Q: What does ML-r2SCAN give for CaIrGe2 in Cmcm?
A: The ε2^inter(3 eV) is 10.0.